# Values estimated by a neural network for possibly hypothetical materials (not calculations)

ML-r²SCAN gives Al1 Ir2 Se6 (Cmmm) a saturation magnetisation μ_0M_s of 0.02 T. ML-r2SCAN+rVV10 predicts that WMo3Se4O4 (Cm) has an elastic tensor component C11 of 210 GPa.